Approximate values: calculated results with some random noise added.

Evaluating the change in electron Schottky barrier height for As_Si at the a-Ti0.50Si0.50/Si contact (plane 4, site 4, 4 Si neighbours, sample 9) with approximate HSE06 + spin-orbit coupling gives about -0.29 eV.
Note that the approximate HSE06 + spin-orbit coupling change in electron Schottky barrier height for the Ga-for-Ge substitution in the amorphous layer of the Ti0.50(Si,Ge)0.50/Si0.5Ge0.5 junction (wide sample 4, site 11, local environment: 4 Ti, 2 Ge, 1 Si) is about -0.2 eV.
At the approximate HSE06 + spin-orbit coupling level, the change in electron Schottky barrier height for Sb in a void on the film side of the a-Ti0.50Si0.50/Si interface (sample 23, site 1, coordinated by 4 Ti and 5 Si) is about -0.18 eV.
Note that the approximate r2SCAN (Ansatz, on VASP's structure, k points: 4) change in electron Schottky barrier height for As_Si at the a-Ti0.50Si0.50/Si contact (plane 4, site 1, 4 Si neighbours, sample 3) is about -0.15 eV.
Checked the approximate r2SCAN (VASP, unrelaxed, k points: 6) change in electron Schottky barrier height for substitutional Ga on Si site 1 (1 Ge and 3 Si neighbors) in layer 3 of the a-Ti0.33(Si,Ge)0.67/Si0.5Ge0.5 interface (sample 3) and got 0.59 eV.
Going by approximate HSE06 + spin-orbit coupling, the change in electron Schottky barrier height for the P_Si defect coordinated to 1 Ti and 4 Si at site 4 in plane 2 of Si/a-Ti0.33Si0.67 junction sample 2 should be -0.18 eV.
With approximate HSE06 + spin-orbit coupling, the change in electron Schottky barrier height for P_Si at the a-Co0.50Si0.50/Si contact (plane 5, site 1, 4 Si neighbours, sample 1) is about -0.99 eV.
